Values estimated by a neural network for possibly hypothetical materials (not first-principles results)

compound  space group  theory  ε2^inter(1.25 eV)
PdBa₂SbO₆  Fm-3m  ML-r2SCAN  2.97
Zn₄Al₈Ti₃Y₄Ba₃N₃  I4/mmm  ML-r2SCAN  26.3
Be₇SiIr₂₄  P4/mmm  ML-r2SCAN  51.1
Cu₆Cd₂Al₄Zr₃Tb₄  P4/mbm  ML-r2SCAN  30.1
IrCuGe2  Cmmm  ML-r2SCAN  16.9
Ba2Ir12Si7  P-6  ML-r2SCAN  29.8
HfScMgS₄  Imma  ML-r2SCAN  0.65
RhMnZr₄  P4/mmm  ML-r2SCAN  34.7
Zn₃AuY₂Si₄  P-4m2  ML-r2SCAN  31.5
Rh₄Ir₂Ga₆CrLa  I-42m  ML-r2SCAN  29.0
Pu₅Te₈  C2/m  ML-r²SCAN+rVV10  5.25
Co₄Pt₃  R-3m  ML-r2SCAN  39.2
NbNi2P4  P4/mmm  ML-r2SCAN  28.9
ScMo₁₄Zr  Cmmm  ML-r2SCAN  43.7
CaRhMo4  Cmcm  ML-r2SCAN  42.8
MgCu  Pm-3m  ML-r2SCAN  11.1